Formula, Symmetry, Functional, Remark, Estimated band gap [eV]
NaTeO₂Cl, "P2₁/m, #11", ML-hybrid DFT (HSE06), -, 4.03
Hf₄VPb₂N₃, "Cm, #8", ML-hybrid DFT (HSE06), -, 0.00
NbN2, P21/c, ML-G0W0 with spin-orbit coupling, -, 0.87
CsAlCl4, Pnma, ML-hybrid DFT (HSE06), -, 6.96
Mg(SH)Br, P63mc, ML-hybrid DFT (HSE06), -, 4.91
Tl₂Bi₃S₂F, "R3̄m, #166", ML-hybrid DFT (HSE06), -, 0.00
TlCr₄VS₈, "Cm, #8", ML-hybrid DFT (HSE06), -, 1.64
AgIrTe₂, "R3̄m, #166", ML-hybrid DFT (HSE06), -, 0.61
Mg₂In₂S₅, "P3̄m1, #164", ML-hybrid DFT (HSE06), -, 2.14
ZrCo4Ag, F-43m, ML-hybrid DFT (HSE06), -, 0.00
Sr₄Ta₂O₉, "P3̄c1, #165", ML-hybrid DFT (HSE06), -, 5.76
Ba₂PBr, "R3̄m, #166", ML-hybrid DFT (HSE06), -, 1.87
Er₃Lu₂Ag₅S₁₀, "I4₁md, #109", ML-hybrid DFT (HSE06), 4f levels left out, 1.91
LiDyTeO₅, "P2₁/c, #14", ML-DD-RSH-CAM with spin-orbit coupling, 4f levels left out, 6.16
SrBi₂Al₄O₁₂, "I4/m, #87", ML-hybrid DFT (HSE06), -, 3.38
GeSi₃C₄, "Pmc2₁, #26", ML-hybrid DFT (HSE06), -, 3.16
Rb₂KSbBr₆, "Fm3̄m, #225", ML-hybrid DFT (HSE06), -, 3.54
Br7Bi10I, P-62m, ML-hybrid DFT (HSE06), -, 0.85
BaAu2PaS4, P2/c, ML-hybrid DFT (HSE06), -, 1.66
C12K11BrGa2O2S, P-1, ML-hybrid DFT (HSE06), -, 3.27
Bi4Ru3O12, I-43d, ML-hybrid DFT (HSE06), -, 1.69
NaSrCaGeN3, C2/c, ML-hybrid DFT (HSE06), -, 2.95
HfTi₃Cd₄O₁₂, "Pnma, #62", an ML model of an optimally tuned hybrid, -, 3.99
Zn₂MnV₃O₈, "C2/m, #12", ML-hybrid DFT (HSE06), -, 1.68